Properties predicted by machine learning for materials that may not exist (not calculations)

We ran ML-r2SCAN on WMo2Sn6 (space group C222) and found that its ν is 0.24.